A fitted model's guesses (not simulated directly)

Q: What does ML-r²SCAN give for AgSNpO6 (P-31c)?
A: The formation energy is -1.78 eV atom⁻¹.

Task: estimate the ML-r²SCAN result for amorphous Hf60Ti16Zr15Al9 oxide (remark: a learned potential made the glass).
Answer: total dielectric constant (electronic + ionic) 20.2

Q: What does ML-r²SCAN give for Sn2Ti (Fddd, No. 70)?
A: The electron-phonon resistivity at 300 K is 37.4 μΩ-cm.

Q: What does ML-r²SCAN give for the (11-2) surface of FeTi2Te4 (C2/m)?
A: The specific surface energy is 0.31 J/m².

Task: estimate the ML-r²SCAN result for Au2AgMg3 (P-3m1, No. 164).
Answer: rigidity modulus 32.0 GPa

Task: estimate the ML-r²SCAN result for Ta3B4 deposited on gallium nitride (000-1).
Answer: energy per unit interface area 1.35 J/m²

Q: What does ML-RPBE give for a Cu2LiCsSe3(112) slab (P4_2/mmc, No. 131)?
A: The RPBE adsorption energy of OOH is 3.88 eV.

Task: estimate the ML-r2SCAN+rVV10 result for a Pt2Pd5(120) slab (C2/m, No. 12).
Answer: electron work function 5.32 eV